Machine-learning estimates, not calculations

{"formula": "wurtzite AlN", "sg": "P63mc", "case": "vacancy of N next to interstitial Cl", "xc": "ML-estimated HSE06", "E_b ((V_N-Cl_i)′ formed from V_N× + Cl_i′, energy released on pairing) [eV]": 1.81}
{"formula": "β-gallium sesquioxide", "case": "Mn–Mg defect pair (Mn_i–Mg_Ga)", "xc": "estimated HSE06", "E_b ((Mg_Ga-Mn_i)• formed from Mg_Ga′ + Mn_i••, energy released on pairing) [eV]": 1.12}
{"formula": "rutile germanium(IV) oxide", "case": "Sb–Mo defect pair (Sb_Ge–Mo_Ge)", "xc": "ML-estimated HSE06", "E_b ((Mo_Ge-Sb_Ge)• formed from Mo_Ge× + Sb_Ge•, energy released on pairing) [eV]": 0.16}
{"formula": "4H-carborundum", "sg": "P6_3mc", "case": "Co–Be defect pair (Co_i–Be_i)", "xc": "estimated HSE06", "E_b ((Be_i-Co_i)′ formed from Be_i× + Co_i′, energy released on pairing) [eV]": 0.86}
{"formula": "2H-tungsten(IV) selenide", "sg": "P6_3/mmc", "case": "C–Al defect pair (C_Se–Al_W)", "xc": "estimated HSE06", "E_b (neutral defects, energy released on pairing) [eV]": 0.5}
{"formula": "wurtzite zinc monoxide", "sg": "P6_3mc", "case": "Li–Hf defect pair (Li_Zn–Hf_Zn)", "xc": "ML-HSE06", "E_b ((Hf_Zn-Li_Zn)• formed from Hf_Zn•• + Li_Zn′, energy released on pairing) [eV]": 1.11}
{"formula": "theta-aluminum(III) oxide", "case": "S–Mn defect pair (S_O–Mn_Al)", "xc": "surrogate HSE06", "E_b ((Mn_Al-S_O)••• formed from Mn_Al• + S_O••, energy released on pairing) [eV]": -0.15}
{"formula": "cubic cadmium(II) telluride", "case": "Ta–Ga defect pair (Ta_Cd–Ga_Te)", "xc": "estimated HSE06", "E_b (neutral defects, energy released on pairing) [eV]": 1.7}
{"formula": "bixbyite diindium trioxide", "case": "Al–Ag defect pair (Al_In–Ag_In)", "xc": "surrogate HSE06", "E_b ((Ag_In-Al_In)× formed from Ag_In× + Al_In×, energy released on pairing) [eV]": 0.31}
{"formula": "hafnium zirconate (HfZrO4)", "sg": "Pc", "case": "Li–Al defect pair (Li_Hf–Al_Zr), ordered alloy phase", "xc": "ML-estimated HSE06", "E_b ((Al_Zr-Li_Hf)× formed from Al_Zr× + Li_Hf×, energy released on pairing) [eV]": 1.31}
{"formula": "zinc-blende GaAs", "sg": "F-43m", "case": "F on As's site next to In on Ga's site", "xc": "ML-HSE06", "E_b (E_F at the VBM, energy released on pairing) [eV]": 0.32}
{"formula": "beta-trisilicon tetranitride", "case": "Zn–Ca defect pair (Zn_Si–Ca_Si)", "xc": "estimated HSE06", "E_b (neutral defects, energy released on pairing) [eV]": 1.47}